formula & space group & method & total infrared intensity [km/mol] \\
\hline
triclinic Ag$_{2}$Pu$_{2}$Ac$_{2}$Se$_{2}$O$_{13}$ & P$\bar{1}$, No. 2 & ML-r2SCAN+U and HSE06 & 13996 \\
rhombohedral HgFe$_{16}$Mn$_{3}$Ti$_{3}$O$_{16}$ & R$\bar{3}$, No. 148 & ML-r2SCAN+U and HSE06 & 23603 \\
triclinic Mn$_{3}$Sb$_{4}$N$_{4}$H$_{10}$O$_{2}$Se$_{8}$ & P$\bar{1}$, No. 2 & ML-r2SCAN+rVV10 and PBEsol+U & 17926 \\
monoclinic Cs$_{2}$GeO$_{2}$S & C2/m, No. 12 & ML-r2SCAN+rVV10 and r2SCAN & 2004 \\
Ca2Ge3O8 & C2/m & ML-r2SCAN meta-GGA & 8665 \\
monoclinic Mo$_{3}$CsI$_{3}$Cl$_{4}$ & P2$_{1}$/c, No. 14 & ML-r2SCAN+U+rVV10 and r2SCAN+U & 604 \\
triclinic Ca$_{3}$Zn$_{2}$FeC$_{6}$O$_{18}$ & P$\bar{1}$, No. 2 & ML-r2SCAN+U and HSE06 & 21982 \\
tetragonal Tc$_{7}$TiSe$_{14}$S$_{2}$O$_{48}$ & I4/mmm, No. 139 & ML-r2SCAN meta-GGA & 36385 \\